This document contains no calculations or measurements, only machine-learned estimates of what each named method would give. Some random noise has been added.

Q: What is the ML-r2SCAN+rVV10 relaxed separation work (lower of the values for leaving the impurity on the film or on the substrate) for an interface holding N at an areal density of 6.3 nm^-2 between Cd(0001) and TiO2-terminated cubic perovskite-structured BaTiO$_3$(001) (remark: this method failed a lab check: a work of adhesion's change between two substrates)? A: 0.4 J m-2.
What does ML-r²SCAN give for the work of separation (relaxed, with the impurity staying on whichever surface gives the lower energy) of Pt(111)/wurtzite-structured ZnO(10$\bar{1}$0) with 7.0 atoms of P per square nanometre between film and substrate (remark: not checked against measurements)? about 0.9 J m-2.
In ML-HSE, the pair binding energy (energy released on pairing) for neutral defects associated with the lithium–carbon complex (Li_Si–C_Si) in zinc-blende SiGe (an ordered alloy) is 0.3 eV.
Our ML-HSE estimate of the pair binding energy for neutral defects (energy released on pairing) for a pair made of nitrogen in an interstitial position and chlorine in an interstitial position (N(i)–Cl(i)) in theta-aluminium oxide is about 2.20 eV.
The ML-HSE data give the pairing energy for neutral defects (positive = bound) for a strontium–tantalum defect pair (Sr_Si–Ta_Ge) in zinc-blende SiGe (ordered arrangement of the alloy atoms) as 3.1 eV.
